Surrogate-model predictions

formula	functional	remark	work of separation [J/m²]
Pnnm Zr₂Se (100) deposited on P3̄m1 Ac₂O₃ (011̄1)	estimated r2SCAN+rVV10	this method failed a lab check: work of separation	0.99
P-3m1 Ti2O(01-11) on Pnma CaH2(001)	estimated r2SCAN+rVV10	this method failed a lab check: work of separation	1.22